According to ML-r²SCAN with HSE06 band edges, Ni_Ta in Ba₃SrTa₂O₉ (space group P6₃/m) (remark: further charges may be stable) has a transition level above valence band (+1/0) of 1.19 eV.
At the ML-DD-RSH-CAM level, Sn_Cd in CdSnP₂ (space group I4̄2d) (remark: further charges may be stable) shows a transition level above valence band (+1/0) of 1.18 eV.
According to ML-r²SCAN with HSE06 band edges, a vanadium-on-Na antisite defect in Na₂TlVO₄ (space group I4̄2m) (remark: further charges may be stable) has a transition level above valence band (+1/0) of 3.37 eV.
At the ML-r²SCAN with HSE06 band edges level, Ca on Ag's site in AgCuAl2O4 (space group P-6m2) (remark: further charges may be stable) shows a transition level above valence band (+1/0) of 2.09 eV.